Output of a DFT surrogate for known or invented materials

When Ge1 Se3 Tl1 (Pbca) is calculated with ML-r2SCAN, the directionally averaged lattice thermal conductivity κ_l at 300 K for a monoisotopic composition (Peierls–Boltzmann equation, r2SCAN) is 0.310 W m⁻¹ K⁻¹. When Co1 In1 Mn2 (Imm2) is calculated with ML-r2SCAN, the plasma frequency ω_p is 2.23 eV. We ran ML-r²SCAN on a learned potential's paths on Co_{i} diffusion in Ca1 Co2 Ge1 P1 (I4mm) (path: the easiest) and found that its migration energy is 0.81 eV. We ran ML-HSE06 + spin-orbit coupling on the junction between GaP0.75As0.25 and Ga0.5In0.5P, strained to GaAs (001) (remark: this method failed a lab check) and found that its VBM of the first layer relative to the second layer is 0.26 eV. When Ho5 Pb2 Sn2(100) (Cmce) is calculated with ML-r2SCAN, the electron work function is 4.54 eV. We ran ML-r2SCAN on the W(Re) alloy at 850 K and found that its Gibbs energy of GB segregation is -0.53 eV. We ran ML-r²SCAN+rVV10 with HSE06 band edges on a Se-on-Al antisite defect in aluminum selenide (Al2Se3) (Cc) (remark: further charges may be stable) and found that its (0/-1) charge transition level above the VBM is 0.86 eV. We ran ML-r2SCAN on LiAl4ZnSiAs5 (Pna21) and found that its heat of formation is -0.48 eV per atom. When Be2 Hf12 N15 Si1 (Pm) is calculated with ML-r2SCAN, the G-modulus is 163 GPa. When Hf1 N2 Ti1(10-14) (R-3m) is calculated with ML-RPBE, the DFT-RPBE adsorption energy E_ads of O is -0.84 eV. When Br replacing Se in La10 Se19 (P42/n) is calculated with ML-r²SCAN+rVV10 with HSE06 band edges (remark: further charges may be stable), the (+1/0) charge transition level above the VBM is 1.01 eV. When Mn4Au3Pt (I4/mmm) is calculated with ML-r2SCAN, the G-modulus is 53 GPa. We ran ML-r²SCAN+rVV10 with HSE06 band edges on a cubic gold (111)/rhombohedral chromium germanium telluride (0001) Schottky contact (remark: this method failed a lab check) and found that its Φ_Bn is 0.22 eV. We ran ML-r²SCAN+rVV10 on the (011) surface of AuSnTe3 (P-1) and found that its surface energy is 0.28 J m-2. We ran ML-HSE06 on Se20 Sn6 Ta5 (Cmce) and found that its heat of formation is -0.66 eV per atom. When a-Si22Sb20Se26S32 is calculated with ML-r²SCAN+D3 (remark: a learned potential made the glass), the energy of formation is -0.39 eV per atom.